glassy W0.43In0.3Sn0.27Ox was studied in ML-r²SCAN+rVV10 (remark: a learned potential made the glass), where its Young's modulus (Y) equals 71 GPa.
glassy Ge–Te–Se (45 at.% Ge, 43 at.% Te and 12 at.% Se) was studied in ML-r²SCAN+rVV10 (remark: a learned potential made the glass), where its Young's modulus (Y) equals 26.9 GPa.
Within ML-r²SCAN+rVV10, glassy Zr-Bi-Hf-Sr-O-N (cation ratio Zr:Bi:Hf:Sr = 79:11:7:3, N/(N+O) = 0.29) (remark: a learned potential made the glass) is found to have a Young's modulus (Y) of 132 GPa.
Within ML-r²SCAN+rVV10, glassy Ge–Te–Se–S (55 at.% Ge, 9 at.% Te, 21 at.% Se and 15 at.% S) (remark: a learned potential made the glass) is found to have a Young's modulus (Y) of 36.7 GPa.
amorphous Ge14Se52S34 was studied in ML-r²SCAN+rVV10 (remark: a learned potential made the glass), where its Young's modulus (Y) equals 11.4 GPa.
glassy Si-Bi-O-N (cation ratio Si:Bi = 82:18, N/(N+O) = 0.71) was studied in ML-r²SCAN+rVV10 (remark: a learned potential made the glass), where its Young's modulus (Y) equals 158 GPa.
Within ML-r²SCAN+rVV10, glassy Ta0.58Ba0.17Ge0.15Zr0.1Ox (remark: a learned potential made the glass) is found to have a Young's modulus (Y) of 78 GPa.
Within ML-r²SCAN+rVV10, glassy Zn0.57In0.27Al0.16Ox (remark: a learned potential made the glass) is found to have a Young's modulus (Y) of 101 GPa.
melt-quenched amorphous Fe–Co–B (52 at.% Fe, 32 at.% Co and 16 at.% B) was studied in ML-DFT (r2SCAN) (remark: a learned potential made the glass; the modulus is about 15% above a fully relaxed glass's), where its Young's modulus (Y) equals 170 GPa.
Within ML-r²SCAN+rVV10, glassy TaTiNbOx (Ta:Ti:Nb = 80:14:6) (remark: a learned potential made the glass) is found to have a Young's modulus (Y) of 93 GPa.
Within ML-r²SCAN+rVV10, glassy Si-Nb-O-N (cation ratio Si:Nb = 86:14, N/(N+O) = 0.73) (remark: a learned potential made the glass) is found to have a Young's modulus (Y) of 189 GPa.
Within ML-r²SCAN+rVV10, amorphous B59Mg38H3 at 2.712 g/cm³ (remark: a learned potential made the glass) is found to have a Young's modulus (Y) of 199 GPa.
Within ML-r²SCAN+rVV10, amorphous Si74Ge26 oxide (remark: a learned potential made the glass) is found to have a Young's modulus (Y) of 61 GPa.
Within ML-r²SCAN+rVV10, glassy Hf0.51Ta0.34Al0.15Ox (remark: a learned potential made the glass) is found to have a Young's modulus (Y) of 129 GPa.
amorphous Ta46Al40N14 at 2.835 g/cm³ was studied in ML-r²SCAN+rVV10 (remark: a learned potential made the glass), where its Young's modulus (Y) equals 225 GPa.
glassy Hf–Si–N–H (11 at.% Hf, 17 at.% Si, 61 at.% N and 11 at.% H, 1.950 g/cc) was studied in ML-r²SCAN+rVV10 (remark: a learned potential made the glass), where its Young's modulus (Y) equals 119 GPa.